Neural-network predictions.

Q: What does ML-r2SCAN give for the (001) surface plane of K4CdTeO2 (#14)?
A: The ionization energy is 2.82 eV.

Q: What does ML-HSE06, on the structure from r2SCAN give for hexagonal gadolinium indate?
A: The high-frequency dielectric constant (HSE06) is 3.95.